Surrogate-model predictions

We ran surrogate r2SCAN+rVV10 on Pm-3n W(100) on Fm-3m ZrB12(110) and found that its work of separation is 5.65 J/m².
When the trigonal SiO2(01-11)/AlSb(110) interface is calculated with surrogate r2SCAN+rVV10, the work of separation is 0.8 J/m².